Machine-learning estimates, not calculations

surrogate r2SCAN run on YOF in R-3m, Sn migration by the interstitial mechanism, rhombohedral, charge 0 finished: long-range migration barrier = 1.63 eV
ML-estimated HSE06 run on GaP in F-43m, Mo(i) with charge +3, zinc-blende finished: kinetic barrier to long-range diffusion = 1.73 eV
estimated r2SCAN run on fcc Al, S_Al-V_Al pair finished: diffusion barrier = 1.06 eV
ML-r2SCAN run on 3C-SiC, Ca_C bound to a nearest-neighbour C vacancy [+2] finished: diffusion barrier = 5.35 eV
estimated r2SCAN run on Si in Fd-3m, tungsten migration by the interstitial mechanism, diamond-cubic, charge +2 finished: kinetic barrier to long-range diffusion = 1.62 eV
estimated r2SCAN run on AlAs in F-43m, +1 state of interstitial N atoms, zinc-blende finished: migration energy = 1.47 eV
ML-r2SCAN run on Al2O3, Se(O) diffusing via V(O) carrying total charge +2, corundum finished: migration enthalpy = 2.65 eV
ML-estimated r2SCAN run on bixbyite In2O3, +1 state of W on interstitial sites finished: long-range migration barrier = 1.48 eV